Wherever a method is named below, the value is a machine-learned estimate of what it would give, not a calculation or measurement. Some random noise has been added.

The interfacial segregation energy that ML-estimated DFT-r2SCAN assigns to the Nb_i defect at the interface between amorphous La0.9Ga0.1O1.5 and SiGe(001) (remark: an idealized interface; a learned potential made the glass) is about -2.8 eV.
At the ML-estimated DFT-r2SCAN level, the segregation energy (negative when the best interface site is more stable than a site inside the semiconductor) for an interstitial Ti atom at the junction of amorphous B0.9Hf0.1O1.55 and Si(001) (remark: an idealized interface; a learned potential made the glass) is about -0.1 eV.
The short answer is that the ML-estimated DFT-r2SCAN interfacial segregation energy for ZrGe2 on Ge(001) with a substitutional Sb atom at the interface (remark: an idealized interface) is -1.5 eV.
ML-estimated DFT-r2SCAN predicts the interfacial segregation energy (energy at the preferred interface site, taking the semiconductor interior as zero) for an interstitial Li atom located at the Si(001)/BaSi boundary (remark: an idealized interface) to be about -0.7 eV.
Method: ML-estimated DFT-r2SCAN; property: best-site segregation energy (interface minus semiconductor interior); structure: Ta on Si(001) with a single Ta interstitial at the interface (remark: an idealized interface); value: -2.8 eV.
Using ML-estimated DFT-r2SCAN, we find that the best-site segregation energy (interface minus semiconductor interior) for the In_Si substitutional defect in the interfacial region of PtGe2/Si(001) (remark: an idealized interface) is about -1.2 eV.
In ML-estimated DFT-r2SCAN, the segregation energy (final minus initial energy as the dopant leaves the semiconductor interior for the best interface site) associated with Sb on a host lattice site at the interface between Gd5Si3 and Si(111) (remark: an idealized interface) is about -1.6 eV.
In ML-estimated DFT-r2SCAN, the solute segregation energy (energy with the dopant at its preferred interface site less that with it in the semiconductor) associated with the S_i defect at the interface of Sn on Ge(001) (remark: an idealized interface) is about -2.63 eV.
System: the TaNi2Ga (relaxed from COD 1522471)/Ge(001) heterointerface hosting an interstitial Au atom (remark: an idealized interface); functional: ML-estimated DFT-r2SCAN; interface segregation energy (referenced to the dopant inside the semiconductor, negative if the best interface site attracts it): -1.5 eV.
The ML-estimated DFT-r2SCAN number for the best-site segregation energy of one Te atom in place of a host Si atom where MoN (rock salt) meets Si(110) (remark: an idealized interface) is about -0.4 eV.
Result for In at a site normally held by Si placed at the HfSi (FeB type)-on-SiGe(001) interface (remark: an idealized interface), ML-estimated DFT-r2SCAN level, interface segregation energy: -0.5 eV.
When the V3Si/SiGe(001) heterointerface hosting an interstitial Cr atom (remark: an idealized interface) is treated with ML-estimated DFT-r2SCAN, the segregation energy per dopant atom is -2.8 eV.
The ML-estimated DFT-r2SCAN number for the dopant segregation energy of interstitial H placed at the Pt3Ga-on-Si(001) interface (remark: an idealized interface) is about -1.1 eV.
For the minimum segregation energy (interface minus semiconductor interior, at the most favourable site) for one C atom in place of a host Si atom located at the Si(001)/AuCu3 (relaxed from COD 9013496) boundary (remark: an idealized interface), the ML-estimated DFT-r2SCAN value is about -0.5 eV.
Here the interfacial dopant segregation energy for the Lu (hcp)/Si(111) heterointerface hosting the B_Si substitutional defect (remark: an idealized interface) is given by ML-estimated DFT-r2SCAN as -1.3 eV.
The value we adopt for the ML-estimated DFT-r2SCAN bulk-to-interface segregation energy of the amorphous ErLaO3/Si(001) heterointerface hosting O at an interstitial site (remark: an idealized interface; a learned potential made the glass) is -1.37 eV.
